| Crystal | Space group | Method | Hole mass [m_e] |
|---|---|---|---|
| SrAlRbCl6 | P1, triclinic | ML-r2SCAN+rVV10 | 8.1 |
| Cs2SP2 | Ibam | ML-r2SCAN+rVV10 | 1.13 |